# Approximate values from a learned model for known or invented materials

With ML-HSE06 + spin-orbit coupling, we obtain for the AlP/InxGa1−xP (x = 0.1875) heterojunction, strained to GaAs (110) (remark: this method failed a lab check) a valence band offset ΔE_v (positive if lower in In0.1875Ga0.8125P) of -0.53 eV. Calculations on the HgxZn1−xS (x = 0.5)/InAs heterojunction, strained to InAs (001) with ML-HSE06 + spin-orbit coupling (remark: this method failed a lab check) yield a valence band offset ΔE_v (positive if lower in InAs) of -0.54 eV. Calculations on the AlxGa1−xP (x = 0.125)/GaP heterojunction, strained to GaP (001) with ML-HSE06 + spin-orbit coupling (remark: this method failed a lab check) yield a valence band offset ΔE_v (positive if lower in GaP) of -0.08 eV. With ML-HSE06 + spin-orbit coupling, we obtain for the GaAs1−xSbx (x = 0.75)/Ge1−xSnx (x = 0.125) heterojunction, strained to InP (001) (remark: this method failed a lab check) a valence band offset ΔE_v (positive if lower in Ge0.875Sn0.125) of -0.06 eV. With ML-HSE06 + spin-orbit coupling, we obtain for the Al0.4375Ga0.5625As0.375P0.625/Ge1−xSnx (x = 0.0625) heterojunction, strained to GaAs (110) (remark: this method failed a lab check) a valence band offset ΔE_v (positive if lower in Ge0.9375Sn0.0625) of -1.22 eV. With ML-HSE06 + spin-orbit coupling, we obtain for the GaSb/InxAl1−xAs (x = 0.8125) heterojunction, strained to GaAs0.3125Sb0.6875 (001) (remark: this method failed a lab check) a valence band offset ΔE_v (positive if lower in In0.8125Al0.1875As) of 0.82 eV. With ML-HSE06 + spin-orbit coupling, we obtain for the ZnxCd1−xSe (x = 0.4375)/InxAl1−xAs (x = 0.5625) heterojunction, strained to InP (001) (remark: this method failed a lab check) a valence band offset ΔE_v (positive if lower in In0.5625Al0.4375As) of -0.63 eV. Calculations on AlN/In0.3125Al0.5625Ga0.125N on GaN(0001) with ML-HSE06 + spin-orbit coupling (remark: this method failed a lab check) yield a valence band offset ΔE_v (positive if lower in In0.3125Al0.5625Ga0.125N) of -0.57 eV. With ML-HSE06 + spin-orbit coupling, we obtain for In0.125Al0.25Ga0.625Sb/In0.1875Al0.4375Ga0.375Sb on In0.25Al0.75Sb(001) (remark: this method failed a lab check) a valence band offset ΔE_v (positive if lower in In0.1875Al0.4375Ga0.375Sb) of 0.11 eV. Calculations on the AlSb/In0.6875Ga0.3125P0.3125Sb0.6875 heterojunction, strained to InP (001) with ML-HSE06 + spin-orbit coupling (remark: this method failed a lab check) yield a valence band offset ΔE_v (positive if lower in In0.6875Ga0.3125P0.3125Sb0.6875) of -0.30 eV. Calculations on GaAs0.75Sb0.25/Hg0.0625Cd0.3125Mg0.625S on GaAs(001) with ML-HSE06 + spin-orbit coupling (remark: this method failed a lab check) yield a valence band offset ΔE_v (positive if lower in Hg0.0625Cd0.3125Mg0.625S) of 2.26 eV. Calculations on GaAs0.125P0.875/In0.25Al0.6875Ga0.0625As on In0.5625Ga0.4375P(110) with ML-HSE06 + spin-orbit coupling (remark: this method failed a lab check) yield a valence band offset ΔE_v (positive if lower in In0.25Al0.6875Ga0.0625As) of 0.01 eV. With ML-HSE06 + spin-orbit coupling, we obtain for In0.875Al0.125As/MgS on In0.6875Ga0.3125P(001) (remark: this method failed a lab check) a valence band offset ΔE_v (positive if lower in MgS) of 2.54 eV. With ML-HSE06 + spin-orbit coupling, we obtain for Al0.875Ga0.125Sb/InP0.5Sb0.5 on InP(110) (remark: this method failed a lab check) a valence band offset ΔE_v (positive if lower in InP0.5Sb0.5) of 0.01 eV. Calculations on Zn0.25Cd0.75Se/InAs0.9375P0.0625 on In0.75Al0.25As(001) with ML-HSE06 + spin-orbit coupling (remark: this method failed a lab check) yield a valence band offset ΔE_v (positive if lower in InAs0.9375P0.0625) of -0.82 eV. With ML-HSE06 + spin-orbit coupling, we obtain for the HgxZn1−xS (x = 0.5)/Hg0.125Zn0.875S0.25Se0.75 heterojunction, strained to GaAs (110) (remark: this method failed a lab check) a valence band offset ΔE_v (positive if lower in Hg0.125Zn0.875S0.25Se0.75) of -0.22 eV. Calculations on the In0.5625Al0.1875Ga0.25P/Al0.0625Ga0.9375As0.5P0.5 heterojunction, strained to In0.375Al0.625As (001) with ML-HSE06 + spin-orbit coupling (remark: this method failed a lab check) yield a valence band offset ΔE_v (positive if lower in Al0.0625Ga0.9375As0.5P0.5) of -0.44 eV. With ML-HSE06 + spin-orbit coupling, we obtain for the InP/Al0.25Ga0.75As0.8125P0.1875 heterojunction, strained to InP (001) (remark: this method failed a lab check) a valence band offset ΔE_v (positive if lower in Al0.25Ga0.75As0.8125P0.1875) of -0.45 eV. Calculations on Si0.0625Ge0.9375/In0.125Al0.875As on Ge(001) with ML-HSE06 + spin-orbit coupling (remark: this method failed a lab check) yield a valence band offset ΔE_v (positive if lower in In0.125Al0.875As) of 1.03 eV. Calculations on the HgxCd1−xTe (x = 0.3125)/ZnxCd1−xTe (x = 0.3125) heterojunction, strained to Zn0.375Cd0.625Te (001) with ML-HSE06 + spin-orbit coupling (remark: this method failed a lab check) yield a valence band offset ΔE_v (positive if lower in Zn0.3125Cd0.6875Te) of 0.23 eV. Calculations on the InxGa1−xP (x = 0.4375)/InxGa1−xAs (x = 0.25) heterojunction, strained to InP (001) with ML-HSE06 + spin-orbit coupling (remark: this method failed a lab check) yield a valence band offset ΔE_v (positive if lower in In0.25Ga0.75As) of -0.31 eV. With ML-HSE06 + spin-orbit coupling, we obtain for the Zn0.75Cd0.25S0.5Te0.5/In0.1875Ga0.8125As0.8125P0.1875 heterojunction, strained to In0.41Al0.59As (001) (remark: this method failed a lab check) a valence band offset ΔE_v (positive if lower in In0.1875Ga0.8125As0.8125P0.1875) of -0.49 eV. With ML-HSE06 + spin-orbit coupling, we obtain for Mg0.1875Cd0.0625Zn0.75O/GaN on ZnO(0001) (remark: this method failed a lab check) a valence band offset ΔE_v (positive if lower in GaN) of -0.09 eV. With ML-HSE06 + spin-orbit coupling, we obtain for the Ge/CdS heterojunction, strained to Ge0.875Sn0.125 (001) (remark: this method failed a lab check) a valence band offset ΔE_v (positive if lower in CdS) of 1.91 eV.